# Machine-learning estimates for materials that may not exist (not calculations)

ML-HSE06 with spin–orbit coupling run on InAlAs (68.75% In)/In₀.₁₂₅Ga₀.₈₇₅As₀.₃₁₂₅Sb₀.₆₈₇₅ heterojunction, coherently strained to (110)-oriented GaSb (remark: this method failed a lab check) finished: electron barrier from the first layer into the second = 0.21 eV
ML-HSE06 with spin–orbit coupling run on In₀.₂₅Al₀.₁₂₅Ga₀.₆₂₅As/Al₀.₆₈₇₅Ga₀.₃₁₂₅As₀.₂₅Sb₀.₇₅ heterojunction, coherently strained to (001)-oriented In₀.₇₅Al₀.₂₅As (remark: this method failed a lab check) finished: electron barrier from the first layer into the second = 0.96 eV
ML-HSE06 with spin–orbit coupling run on Ge/In₀.₆₈₇₅Al₀.₃₁₂₅As₀.₆₈₇₅P₀.₃₁₂₅ heterojunction, coherently strained to (001)-oriented MgS₀.₄₅Se₀.₅₅ (remark: this method failed a lab check) finished: electron barrier from the first layer into the second = 0.12 eV
ML-HSE06 with spin–orbit coupling run on AlAsSb (37.5% Sb)/Al₀.₆₂₅Ga₀.₃₇₅As₀.₅Sb₀.₅ heterojunction, coherently strained to (001)-oriented InP (remark: this method failed a lab check) finished: electron barrier from the first layer into the second = 0.24 eV
ML-HSE06 with spin–orbit coupling run on In₀.₁₈₇₅Al₀.₁₂₅Ga₀.₆₈₇₅As/AlGaSb (62.5% Al) heterojunction, coherently strained to (001)-oriented GaSb (remark: this method failed a lab check) finished: electron barrier from the first layer into the second = 1.15 eV
ML-HSE06 with spin–orbit coupling run on InGaP (62.5% In)/In₀.₁₂₅Al₀.₈₇₅As₀.₂₅P₀.₇₅ heterojunction, coherently strained to (110)-oriented GaAs (remark: this method failed a lab check) finished: electron barrier from the first layer into the second = -0.06 eV
ML-HSE06 with spin–orbit coupling run on AlGaAs (31.25% Al)/In₀.₅Ga₀.₅As₀.₂₅P₀.₇₅ heterojunction, coherently strained to (110)-oriented Si₀.₅Ge₀.₅ (remark: this method failed a lab check) finished: electron barrier from the first layer into the second = -0.18 eV
ML-HSE06 with spin–orbit coupling run on GaAsSb (12.5% Sb)/InAlAs (6.25% In) heterojunction, coherently strained to (001)-oriented InP (remark: this method failed a lab check) finished: electron barrier from the first layer into the second = 0.45 eV
ML-HSE06 with spin–orbit coupling run on InGaP (25% In)/MgS heterojunction, coherently strained to (110)-oriented GaAs (remark: this method failed a lab check) finished: electron barrier from the first layer into the second = 0.38 eV
ML-HSE06 with spin–orbit coupling run on GaAsSb (25% Sb)/In₀.₃₇₅Al₀.₄₃₇₅Ga₀.₁₈₇₅P heterojunction, coherently strained to (110)-oriented Ge (remark: this method failed a lab check) finished: electron barrier from the first layer into the second = 0.11 eV
ML-HSE06 with spin–orbit coupling run on InAs/Hg₀.₅₆₂₅Cd₀.₄₃₇₅Se₀.₉₃₇₅Te₀.₀₆₂₅ heterojunction, coherently strained to (001)-oriented GaSb (remark: this method failed a lab check) finished: electron barrier from the first layer into the second = -0.22 eV
ML-HSE06 with spin–orbit coupling run on Zn0.3125Cd0.6875Se/Cd0.5Mg0.5S0.5Se0.5 on InAs(001) (remark: this method failed a lab check) finished: electron barrier from the first layer into the second = 0.47 eV
ML-HSE06 with spin–orbit coupling run on HgMgSe (68.75% Hg)/HgCdSe (31.25% Hg) heterojunction, coherently strained to (001)-oriented CdSe (remark: this method failed a lab check) finished: electron barrier from the first layer into the second = 0.08 eV
ML-HSE06 with spin–orbit coupling run on Ga/SiGe (40.625% Ge) heterojunction, coherently strained to (001)-oriented Si₀.₀₆₂₅Ge₀.₉₃₇₅ (remark: this method failed a lab check) finished: electron barrier from the first layer into the second = -0.34 eV
ML-HSE06 with spin–orbit coupling run on In0.25Al0.75As0.1875P0.8125/AlAs0.625P0.375 on AlAs(001) (remark: this method failed a lab check) finished: electron barrier from the first layer into the second = -0.04 eV
ML-HSE06 with spin–orbit coupling run on In₀.₁₈₇₅Al₀.₁₂₅Ga₀.₆₈₇₅As/InP heterojunction, coherently strained to (001)-oriented InP (remark: this method failed a lab check) finished: electron barrier from the first layer into the second = 0.09 eV
ML-HSE06 with spin–orbit coupling run on InAlP (37.5% In)/AlGaSb (25% Al) heterojunction, coherently strained to (001)-oriented InAs (remark: this method failed a lab check) finished: electron barrier from the first layer into the second = 0.53 eV
ML-HSE06 with spin–orbit coupling run on In₀.₀₆₂₅Al₀.₉₃₇₅As₀.₅₆₂₅P₀.₄₃₇₅/In₀.₃₇₅Al₀.₃₁₂₅Ga₀.₃₁₂₅As heterojunction, coherently strained to (001)-oriented Al₀.₀₆₂₅Ga₀.₉₃₇₅As (remark: this method failed a lab check) finished: electron barrier from the first layer into the second = 0.00 eV
ML-HSE06 with spin–orbit coupling run on GaAsSb (68.75% Sb)/InGaAs (31.25% In) heterojunction, coherently strained to (001)-oriented In₀.₈₁₂₅Ga₀.₁₈₇₅P (remark: this method failed a lab check) finished: electron barrier from the first layer into the second = -0.56 eV
ML-HSE06 with spin–orbit coupling run on In₀.₂₅Ga₀.₇₅P₀.₉₃₇₅Sb₀.₀₆₂₅/AlAsP (6.25% P) heterojunction, coherently strained to (001)-oriented AlP (remark: this method failed a lab check) finished: electron barrier from the first layer into the second = -0.40 eV
ML-HSE06 with spin–orbit coupling run on In₀.₇₅Ga₀.₂₅As₀.₈₁₂₅Sb₀.₁₈₇₅/AlSb heterojunction, coherently strained to (001)-oriented GaAs (remark: this method failed a lab check) finished: electron barrier from the first layer into the second = 0.47 eV
ML-HSE06 with spin–orbit coupling run on AlP/GaAsP (18.75% P) heterojunction, coherently strained to (001)-oriented GaAs (remark: this method failed a lab check) finished: electron barrier from the first layer into the second = 0.44 eV
ML-HSE06 with spin–orbit coupling run on In₀.₈₁₂₅Ga₀.₁₈₇₅As₀.₃₁₂₅P₀.₆₈₇₅/InAsP (56.25% P) heterojunction, coherently strained to (001)-oriented InP (remark: this method failed a lab check) finished: electron barrier from the first layer into the second = -0.10 eV
ML-HSE06 with spin–orbit coupling run on In₀.₇₅Al₀.₁₈₇₅Ga₀.₀₆₂₅As/AlAsSb (81.25% Sb) heterojunction, coherently strained to (001)-oriented In₀.₃₁₂₅Ga₀.₆₈₇₅As₀.₆₂₅Sb₀.₃₇₅ (remark: this method failed a lab check) finished: electron barrier from the first layer into the second = 0.93 eV
ML-HSE06 with spin–orbit coupling run on In0.5625Al0.4375As0.4375P0.5625/In0.5625Al0.1875Ga0.25As on GaSb(001) (remark: this method failed a lab check) finished: electron barrier from the first layer into the second = -0.50 eV
ML-HSE06 with spin–orbit coupling run on InGaAs (25% In)/Ge heterojunction, coherently strained to (001)-oriented Ge (remark: this method failed a lab check) finished: electron barrier from the first layer into the second = 0.23 eV
ML-HSE06 with spin–orbit coupling run on Al0.375Ga0.625P/In0.125Al0.875As0.75P0.25 on GaAs(001) (remark: this method failed a lab check) finished: electron barrier from the first layer into the second = 0.15 eV
ML-HSE06 with spin–orbit coupling run on Al0.25Ga0.75As0.5625Sb0.4375/InAs on InP(001) (remark: this method failed a lab check) finished: electron barrier from the first layer into the second = -0.82 eV
ML-HSE06 with spin–orbit coupling run on In0.5Al0.4375Ga0.0625As/Al0.5625Ga0.4375As0.8125Sb0.1875 on In0.5Ga0.5As(110) (remark: this method failed a lab check) finished: electron barrier from the first layer into the second = 0.28 eV
ML-HSE06 with spin–orbit coupling run on GaAs/GaAsSb (50% Sb) heterojunction, coherently strained to (001)-oriented InP (remark: this method failed a lab check) finished: electron barrier from the first layer into the second = 0.25 eV
ML-HSE06 with spin–orbit coupling run on MgSTe (56.25% Te)/Zn₀.₃₇₅Cd₀.₀₆₂₅Mg₀.₅₆₂₅Se₀.₈₁₂₅Te₀.₁₈₇₅ heterojunction, coherently strained to (001)-oriented Cd₀.₃₇₅Mg₀.₆₂₅S₀.₁₂₅Se₀.₆₈₇₅Te₀.₁₈₇₅ (remark: this method failed a lab check) finished: electron barrier from the first layer into the second = -0.58 eV
ML-HSE06 with spin–orbit coupling run on In₀.₂₅Ga₀.₇₅As₀.₁₈₇₅Sb₀.₈₁₂₅/InGaAs (81.25% In) heterojunction, coherently strained to (110)-oriented InP (remark: this method failed a lab check) finished: electron barrier from the first layer into the second = -0.63 eV